These calculated values have been blurred a little, so none is exact

According to approximate HSE06, the H-Ba pair (H_i–Ba_Hf) in monoclinic hafnium oxide [P2_1/c, monoclinic] has a pairing energy (Ba_Hf′′ + H_i^• → (Ba_Hf–H_i)′, energy cost of separating the pair) of 0.84 eV.

At the approximate HSE06 level, the Li-Be pair (Li_Ga–Be_Ga) in β-gallium oxide shows a pairing energy (Be_Ga′ + Li_Ga′ → (Be_Ga–Li_Ga)′′, energy cost of separating the pair) of 0.06 eV.

According to approximate HSE06, the Si-C pair (Si_Al–C_O) in alpha-alumina has a pairing energy (C_O^• + Si_Al^• → (C_O–Si_Al)^••, energy cost of separating the pair) of 0.13 eV.

At the approximate HSE06 level, the P-N pair (P_C–N_C) in 4H-silicon carbide shows a pairing energy (N_C^• + P_C^• → (N_C–P_C)^••, energy cost of separating the pair) of -0.72 eV.

At the approximate HSE06 level, Al on Zr's site next to Al on Zr's site in HfZrO4 [Pc] (an ordered alloy) shows a pairing energy (Al_Zr′ + Al_Zr′ → (Al_Zr–Al_Zr)′′, energy cost of separating the pair) of -0.4 eV.